Compound & Functional & Remark & Predicted Tauc gap [eV] \\
\hline
glassy SiAsSe (atomic ratio Si:As:Se = 33:21:46) & ML-r2SCAN with HSE06's shift & a learned potential made the glass; this method failed a lab check & 2.03 \\
glassy Si25.8Nb6.5O67.7 & ML-r2SCAN with HSE06's shift & a learned potential made the glass; this method failed a lab check & 5.01 \\
glassy Ta–Ti–Al–Nb–O (13.9 at.% Ta, 8.9 at.% Ti, 6.3 at.% Al, 2.5 at.% Nb and 68.4 at.% O) & ML-r2SCAN with HSE06's shift & a learned potential made the glass; this method failed a lab check & 4.34 \\
amorphous Si45Al45B10 oxide & ML-r2SCAN with HSE06's shift & a learned potential made the glass; this method failed a lab check & 6.46 \\
glassy Si–Zr–O–N (29.8 at.% Si, 4.8 at.% Zr, 57.5 at.% O and 7.8 at.% N) & ML-r2SCAN with HSE06's shift & a learned potential made the glass; this method failed a lab check & 5.00 \\
glassy P–Si–Li–O (17 at.% P, 11.9 at.% Si, 3.2 at.% Li and 67.9 at.% O) & ML-r2SCAN with HSE06's shift & a learned potential made the glass; this method failed a lab check & 7.61 \\
glassy Zr19.7Si13.7O66.7 & ML-r2SCAN with HSE06's shift & a learned potential made the glass; this method failed a lab check & 5.43 \\
glassy Hf–Y–Al–O (25.2 at.% Hf, 6.3 at.% Y, 3.5 at.% Al and 65 at.% O) & ML-r2SCAN with HSE06's shift & a learned potential made the glass; this method failed a lab check & 5.53 \\
glassy Zr17.7Ge8.7Hf7O66.7 & ML-r2SCAN with HSE06's shift & a learned potential made the glass; this method failed a lab check & 5.21 \\
glassy Al25.2La14.8O60 & ML-r2SCAN with HSE06's shift & a learned potential made the glass; this method failed a lab check & 5.89 \\
amorphous Al53La37Si10 oxide & ML-r2SCAN with HSE06's shift & a learned potential made the glass; this method failed a lab check & 6.02 \\
amorphous Fe87Ge13 oxide & ML-r2SCAN with HSE06's shift & a learned potential made the glass; this method failed a lab check & 3.87 \\
amorphous Ca72Zr28 oxide & ML-r2SCAN with HSE06's shift & a learned potential made the glass; this method failed a lab check & 5.02 \\
amorphous La39Nb23Hf22Bi16 oxide & ML-r2SCAN with HSE06's shift & a learned potential made the glass; this method failed a lab check & 4.10 \\
amorphous Si69Mn31 oxynitride with 37% N & ML-r2SCAN with HSE06's shift & a learned potential made the glass; this method failed a lab check & 3.82 \\
amorphous Ge39Sb13Te20Se28 & ML-r2SCAN with HSE06's shift & a learned potential made the glass; this method failed a lab check & 0.57 \\
amorphous Hf77Ge13W10 oxide & ML-r2SCAN with HSE06's shift & a learned potential made the glass; this method failed a lab check & 4.39 \\
glassy Si–Ba–Ta–O (20.6 at.% Si, 8 at.% Ba, 6.3 at.% Ta and 65 at.% O) & ML-r2SCAN with HSE06's shift & a learned potential made the glass; this method failed a lab check & 5.42 \\
amorphous Si83N9Y4Na4 oxide & ML-r2SCAN with HSE06's shift & a learned potential made the glass; this method failed a lab check & 6.58 \\
glassy Si–Zr–B–O (14.1 at.% Si, 14.1 at.% Zr, 6.2 at.% B and 65.6 at.% O) & ML-r2SCAN with HSE06's shift & a learned potential made the glass; this method failed a lab check & 5.62 \\
glassy SiTeS (atomic ratio Si:Te:S = 10:69:21) & ML-r2SCAN with HSE06's shift & a learned potential made the glass; this method failed a lab check & 0.64 \\
amorphous Al44Si35B21 oxide & ML-r2SCAN with HSE06's shift & a learned potential made the glass; this method failed a lab check & 6.59 \\
amorphous Si61Ba20N19 oxide & ML-r2SCAN with HSE06's shift & a learned potential made the glass; this method failed a lab check & 5.37 \\
glassy ThAsSbTe (atomic ratio Th:As:Sb:Te = 13:25:29:33) & ML-r2SCAN with HSE06's shift & a learned potential made the glass; this method failed a lab check & 0.77 \\